Sr2LaCu9 (R-3m, #166), (0001) slab by ML-DFT-r2SCAN -> E_vac − E_F 2.40 eV
Na2Zr16Ti3Ru8N10 (P-3m1), (0001) surface by ML-DFT-r2SCAN -> E_vac − E_F 2.70 eV
Dy4GeSe3 (I4/mmm, #139), (211) slab by ML-DFT-r2SCAN -> E_vac − E_F 2.82 eV
Ti2IrAu2Cu (Amm2), (010) surface by ML-DFT (LDA) -> E_vac − E_F 4.95 eV
Hf3C2 (P4/mmm, #123), (112) slab by ML-DFT-r2SCAN -> E_vac − E_F 3.38 eV
ThRu2GeC (Cmcm, #63), (112) slab by ML-DFT-r2SCAN -> E_vac − E_F 3.85 eV
SeFePtIn (I-4m2), (001) surface by ML-DFT-r2SCAN -> E_vac − E_F 4.72 eV
Mo5Ge3 (P6_3/mcm, #193), (11-22) slab by ML-DFT-r2SCAN -> E_vac − E_F 4.43 eV